Surrogate-model predictions for possibly hypothetical materials (not simulated directly):

We ran ML-r2SCAN+U on FeGeF6 (P-1, no. 2) (calculated at 300 K) and found that its κ_lat without phonon-isotope scattering is 4.4 W/m-K.
We ran ML-DFT (r2SCAN) on Be4SnAs2Te3 (I-4m2, no. 119) (temperature: 300) and found that its κL (avg., isotopically pure, 300 K, r2SCAN-BTE) is 37 W/m-K.
We ran ML-DFT (r2SCAN) on Sr2GeO4 (Fddd, no. 70) (calculated at 300 K) and found that its κ_lat without phonon-isotope scattering is 5.3 W/m-K.
We ran ML-r2SCAN+rVV10 on MgAu2SnSe4 (Ibam, no. 72) (temperature: 300) and found that its κL (avg., isotopically pure, 300 K, r2SCAN-BTE) is 1.54 W/m-K.
When CuTiNb2O8 (P2, no. 3) (calculated at 300 K) is calculated with ML-DFT (r2SCAN), the κ_lat without phonon-isotope scattering is 4.1 W/m-K.
We ran ML-DFT (r2SCAN) on ZnGaSnN3 (C222) (temperature: 300) and found that its κL (avg., isotopically pure, 300 K, r2SCAN-BTE) is 64 W/m-K.
We ran ML-r2SCAN+rVV10 on Tl2Ga4Te9 (P4/m) and found that its κL (avg., isotopically pure, 300 K, r2SCAN-BTE) is 0.41 W/m-K.
When Li2Mg(SO4)2 (P21/c, no. 14) (calculated at 300 K) is calculated with ML-r2SCAN+U, the κ_lat without phonon-isotope scattering is 3.10 W/m-K.
When In6ReO12 (R-3, no. 148) (calculated at 300 K) is calculated with ML-DFT (r2SCAN), the κ_lat without phonon-isotope scattering is 2.37 W/m-K.
We ran ML-DFT (r2SCAN) on Be3Sn3B4As6P4 (I212121, no. 24) and found that its κL (avg., isotopically pure, 300 K, r2SCAN-BTE) is 36 W/m-K.
We ran ML-DFT (r2SCAN) on Hf3Zr3PbSeO14 (C2221, no. 20) (calculated at 300 K) and found that its κ_lat without phonon-isotope scattering is 1.84 W/m-K.
We ran ML-DFT (r2SCAN) on Ca6InFeCl6O6 (Pna21) (at 300 K) and found that its κ_lat without phonon-isotope scattering is 1.07 W/m-K.
When Na3AgTe2 (R-3c, no. 167) (temperature: 300) is calculated with ML-DFT (r2SCAN), the κL (avg., isotopically pure, 300 K, r2SCAN-BTE) is 0.81 W/m-K.
When BaBe3GeN4 (P31m, no. 157) (calculated at 300 K) is calculated with ML-DFT (r2SCAN), the κ_lat without phonon-isotope scattering is 14.6 W/m-K.
When B7AsO12 (P31, no. 144) (calculated at 300 K) is calculated with ML-DFT (r2SCAN), the κ_lat without phonon-isotope scattering is 2.54 W/m-K.
We ran ML-DFT (r2SCAN) on AlTaMoO6 (Cmmm) and found that its κL (avg., isotopically pure, 300 K, r2SCAN-BTE) is 13.0 W/m-K.
We ran ML-r2SCAN+rVV10 on In4Te3 (Pnnm, no. 58) (temperature: 300) and found that its κL (avg., isotopically pure, 300 K, r2SCAN-BTE) is 0.63 W/m-K.
When BaNdAlO4 (I4mm) (at 300 K) is calculated with ML-DFT (r2SCAN), the κ_lat without phonon-isotope scattering is 6.6 W/m-K.
When ThHf7O16 (Fm-3m) (at 300 K) is calculated with ML-DFT (r2SCAN), the κ_lat without phonon-isotope scattering is 5.8 W/m-K.
When NiV2F12 (P-1, no. 2) (calculated at 300 K) is calculated with ML-r2SCAN+U+rVV10, the κ_lat without phonon-isotope scattering is 1.84 W/m-K.
When Pb2O3 (Pmn21, no. 31) is calculated with ML-r2SCAN+rVV10, the κL (avg., isotopically pure, 300 K, r2SCAN-BTE) is 2.13 W/m-K.
When NaRhO2 (R-3m, no. 166) (calculated at 300 K) is calculated with ML-DFT (r2SCAN), the κ_lat without phonon-isotope scattering is 34 W/m-K.
When SrGe4O9 (P21212, no. 18) is calculated with ML-DFT (r2SCAN), the κL (avg., isotopically pure, 300 K, r2SCAN-BTE) is 1.98 W/m-K.
We ran ML-DFT (r2SCAN) on Mg4Ge8MoO23 (P-1, no. 2) (temperature: 300) and found that its κL (avg., isotopically pure, 300 K, r2SCAN-BTE) is 7.5 W/m-K.
When Mg5Se3S2 (Cmc21) is calculated with ML-r2SCAN+rVV10, the κL (avg., isotopically pure, 300 K, r2SCAN-BTE) is 9.4 W/m-K.
We ran ML-DFT (r2SCAN) on Ba3Ca2Zr7ZnO20 (R-3, no. 148) (calculated at 300 K) and found that its κ_lat without phonon-isotope scattering is 2.83 W/m-K.
When SiGe3Bi8O20 (Pnma) (at 300 K) is calculated with ML-DFT (r2SCAN), the κ_lat without phonon-isotope scattering is 0.98 W/m-K.
We ran ML-r2SCAN+rVV10 on Zn2SiGeP4 (I-4, no. 82) (temperature: 300) and found that its κL (avg., isotopically pure, 300 K, r2SCAN-BTE) is 35 W/m-K.
We ran ML-DFT (r2SCAN) on Rb20AlGa3O16 (R3m) (temperature: 300) and found that its κL (avg., isotopically pure, 300 K, r2SCAN-BTE) is 0.61 W/m-K.
When TiMnPtAl (F-43m, no. 216) (temperature: 300) is calculated with ML-r2SCAN+rVV10, the κL (avg., isotopically pure, 300 K, r2SCAN-BTE) is 22.9 W/m-K.
When Ni3H2O2 (R-3m, no. 166) (temperature: 300) is calculated with ML-r2SCAN+rVV10, the κL (avg., isotopically pure, 300 K, r2SCAN-BTE) is 17.7 W/m-K.
We ran ML-r2SCAN+rVV10 on CdSbS2Br (C2/m) (at 300 K) and found that its κ_lat without phonon-isotope scattering is 1.04 W/m-K.